Surrogate-model predictions

compound	functional	remark	ideal work of separation [J/m2]
orthorhombic Pd₃S(110) deposited on hexagonal Be(0001)	ML-predicted r2SCAN+rVV10	-	2.88
P63/mmc Pt2Si3(0001) on I4/mcm TlInSe2(211)	ML-predicted r2SCAN+rVV10	this method failed a lab check: work of separation	1.02
hexagonal MnBi(101̄0) deposited on orthorhombic Ru₂Si(010)	ML-predicted r2SCAN+rVV10	-	2.28
R-3m PtCoO2(01-12) on P21/c NdPO4(001)	ML-predicted r2SCAN+rVV10	this method failed a lab check: work of separation	1
tetragonal MnPd(110) deposited on cubic InSb(110)	ML-predicted r2SCAN+rVV10	this method failed a lab check: work of separation	1.86
Fm-3m NiSi2(110) on Pnma PtGe(001)	ML-predicted r2SCAN+rVV10	-	2.02
K(110) on ZrSi(111) (FeB type)	ML-predicted r2SCAN+rVV10	this method has passed no lab check, and failed one on pairs that react	0.93
monoclinic NdSe₂(100) deposited on rhombohedral RbNdSe₂(101̄1)	ML-predicted r2SCAN+rVV10	-	0.42
cubic Yb(111) deposited on B1 NaI(100)	ML-predicted r2SCAN+rVV10	this method failed a lab check: work of separation	0.33
TaN(101̄0) (P6̄m2) deposited on bcc Mo(111)	ML-predicted r2SCAN+rVV10	-	2.95
CuAu(101) on Si-ended V3Si(111) (A15 structure)	ML-predicted r2SCAN+rVV10	this method has passed no lab check, and failed one on pairs that react	3.13
orthorhombic Co₂Si(001) deposited on tetragonal KAlF₄(001)	ML-predicted r2SCAN+rVV10	this method failed a lab check: work of separation	0.25